Surrogate-model predictions

Within surrogate r2SCAN+rVV10, α-Al(110) deposited on rhombohedral strontium nitride iodide (0001) (remark: this method failed a lab check: work of separation) is found to have a work of separation of 0.2 J/m².
Within surrogate r2SCAN+rVV10, cubic iridium(111) deposited on hexagonal CaAgAs(0001) (remark: this method failed a lab check: work of separation) is found to have a work of separation of 1.8 J/m².
Within surrogate r2SCAN+rVV10, titanium disilicide (001) [Cmcm] deposited on tetragonal diiron boride (101) is found to have a work of separation of 3.7 J/m².
Within surrogate r2SCAN+rVV10, Pm-3m Sc3InN(110) on P-62m Pd2Si(11-21) is found to have a work of separation of 2.7 J/m².